Formula  Space group  Case  Theory  Remark  Result
CdHf4N3  P63/mmc  -  ML-r2SCAN meta-GGA  -  ΔHf -1.45 eV atom⁻¹
Cd6As14P7Br3  P312, #149  -  ML-r2SCAN meta-GGA  -  incompressibility 34.9 GPa
Ba2SnO4 (barium orthostannate)  Pbam, #55  -  ML-r2SCANh  -  high-frequency dielectric constant 3.83
Ba3Zr2O7  I4/mmm  K on Ba's site  ML-DD-RSH-CAM  further charges may be stable  charge-state transition level (-1/0) referenced to the VBM 1.69 eV